Surrogate-model predictions

crystal & functional & work of separation W_sep [J/m²] \\
\hline
Ta5N6 (10-10) [P6_3/mcm]/gold (111) [Fm-3m] junction & ML-predicted r2SCAN+rVV10 & 2.95 \\
Pm-3n V3Sb(110) on Fm-3m Co(111) & ML-predicted r2SCAN+rVV10 & 4.69 \\